ML estimates for real and hypothetical materials (not calculations).

When CH<sub>7</sub>ClAlN<sub>2</sub>S<sub>6</sub> in Pnma is calculated with ML-r2SCAN+rVV10 shifted to the HSE06 gap, the refractive index n in the crystallographic c direction at λ = 589 nm is 2.09.